Compound & Space group & System & Method & Heat of solution from its element [eV] \\
\hline
Ta & P63/mmc & dilute Ir solute & ML-r2SCAN+rVV10 & -1.54 \\
Au & Fm-3m & dilute Sc solute & ML-r²SCAN & -2.52 \\
Ir & P6₃/mmc & Sr in dilute solid solution & ML-r²SCAN & 3.45 \\
Sn & Fm3̄m & Ag in dilute solid solution & ML-r²SCAN & 0.40 \\
Sb & R-3m & dilute Nb solute & ML-r2SCAN+rVV10 & 1.64 \\